Surrogate-model predictions

{"compound": "A15 Nb3Te(100)/rhombohedral BaTiF6(10-10) interface", "method": "ML-estimated r2SCAN+rVV10", "remark": "this method failed a lab check: work of separation", "W_sep [J/m2]": 0.77}
{"compound": "hexagonal VB2(10-12)/stannite Cu2CdSnTe4(001) interface", "method": "ML-estimated r2SCAN+rVV10", "remark": "this method failed a lab check: work of separation", "W_sep [J/m2]": 2.07}
{"compound": "fluorite-type NiSi2(110)/fcc Pd(111) interface", "method": "ML-estimated r2SCAN+rVV10", "W_sep [J/m2]": 4.16}
{"compound": "cubic PdCu3(100)/fcc Pb(100) interface", "method": "ML-estimated r2SCAN+rVV10", "W_sep [J/m2]": 2.25}
{"compound": "P42/mnm IrO2(110) on R-3 Ba2BiSbO6(01-12)", "method": "ML-estimated r2SCAN+rVV10", "remark": "this method failed a lab check: work of separation", "W_sep [J/m2]": 1.26}
{"compound": "orthorhombic Ir2Si(010)/monoclinic ScNbO4(110) interface", "method": "ML-estimated r2SCAN+rVV10", "remark": "this method failed a lab check: work of separation", "W_sep [J/m2]": 1.19}
{"compound": "cubic YPt3(100)/tetragonal NbP(101) interface", "method": "ML-estimated r2SCAN+rVV10", "W_sep [J/m2]": 4.14}
{"compound": "orthorhombic Rh2O3(100)/orthorhombic Sb2S3(100) interface", "method": "ML-estimated r2SCAN+rVV10", "W_sep [J/m2]": 1.11}
{"compound": "rhombohedral RbSmO2(10-14)/TiO2(101) (I4_1/amd) interface", "method": "ML-estimated r2SCAN+rVV10", "W_sep [J/m2]": 1.06}
{"compound": "cubic BaO(100)/ε-GaSe(0001) interface", "method": "ML-estimated r2SCAN+rVV10", "W_sep [J/m2]": 0.31}
{"compound": "Pmn21 TaIrTe4(001) on Fm-3m Ag(111)", "method": "ML-estimated r2SCAN+rVV10", "W_sep [J/m2]": 0.86}
{"compound": "orthorhombic Co2Si(101)/orthorhombic TlI(111) interface", "method": "ML-estimated r2SCAN+rVV10", "remark": "this method failed a lab check: work of separation", "W_sep [J/m2]": 1.16}
{"compound": "cubic LiZn(110)/trigonal HfS2(0001) interface", "method": "ML-estimated r2SCAN+rVV10", "remark": "this method failed a lab check: work of separation", "W_sep [J/m2]": 0.89}
{"compound": "L12 Ni3Si(111)/cubic SrMg(100) interface", "method": "ML-estimated r2SCAN+rVV10", "W_sep [J/m2]": 2.38}
{"compound": "C15 LuIr2(110)/CsCl-type PrHg(110) interface", "method": "ML-estimated r2SCAN+rVV10", "W_sep [J/m2]": 3.45}
{"compound": "rhombohedral HgIn(10-14)/cubic Ba3SnO(100) interface", "method": "ML-estimated r2SCAN+rVV10", "W_sep [J/m2]": 1.46}
{"compound": "orthorhombic ZnSiN2(010)/orthorhombic LiC(011) interface", "method": "ML-estimated r2SCAN+rVV10", "W_sep [J/m2]": 1.76}
{"compound": "orthorhombic HfSi2(010)/cubic LaN(100) interface", "method": "ML-estimated r2SCAN+rVV10", "remark": "this method failed a lab check: work of separation", "W_sep [J/m2]": 3.65}
{"compound": "tetragonal AlInAs2(100) [zincblende (110)]/spinel ZnRh2O4(110) interface", "method": "ML-estimated r2SCAN+rVV10", "W_sep [J/m2]": 3.29}
{"compound": "tetragonal SnO2(100)/tetragonal FeF2(001) interface", "method": "ML-estimated r2SCAN+rVV10", "W_sep [J/m2]": 1.26}
{"compound": "rhombohedral RbErS2(0001)/rhombohedral KPrTe2(0001) interface", "method": "ML-estimated r2SCAN+rVV10", "W_sep [J/m2]": 0.8}
{"compound": "orthorhombic SrNbO3(010)/D022 NbGa3(001) interface", "method": "ML-estimated r2SCAN+rVV10", "W_sep [J/m2]": 2}
{"compound": "Fm-3m CoSi2(111) on Fm-3m Li2Se(111)", "method": "ML-estimated r2SCAN+rVV10", "remark": "this method failed a lab check: work of separation", "W_sep [J/m2]": 0.54}
{"compound": "tetragonal BaS3(100)/monoclinic Y2SiO5(10-1) interface", "method": "ML-estimated r2SCAN+rVV10", "W_sep [J/m2]": 0.65}
{"compound": "I4/mmm Pt2Si(112) on Cmce CoGe2(111)", "method": "ML-estimated r2SCAN+rVV10", "W_sep [J/m2]": 2.47}
{"compound": "PtSi(011) (MnP type)/Os(0001) interface", "method": "ML-estimated r2SCAN+rVV10", "remark": "this method has passed no lab check, and failed one on pairs that react", "W_sep [J/m2]": 3.67}
{"compound": "cubic ScSe(100)/orthorhombic W2C(010) interface", "method": "ML-estimated r2SCAN+rVV10", "W_sep [J/m2]": 2.46}
{"compound": "orthorhombic YSi(001)/rhombohedral RbHoSe2(10-11) interface", "method": "ML-estimated r2SCAN+rVV10", "remark": "this method failed a lab check: work of separation", "W_sep [J/m2]": 0.79}
{"compound": "Al(001) on Sc2O3(110) (bixbyite structure)", "method": "ML-estimated r2SCAN+rVV10", "remark": "this method failed a lab check: a work of adhesion's change between two substrates", "W_sep [J/m2]": 1.1}
{"compound": "bcc Ta(100)/tetragonal FePt(101) interface", "method": "ML-estimated r2SCAN+rVV10", "W_sep [J/m2]": 4.5}
{"compound": "hexagonal K3Sb(0001)/hexagonal NaO(0001) interface", "method": "ML-estimated r2SCAN+rVV10", "W_sep [J/m2]": 0.58}
{"compound": "hexagonal Nb4AlC3(0001)/hexagonal Dy(0001) interface", "method": "ML-estimated r2SCAN+rVV10", "W_sep [J/m2]": 3.25}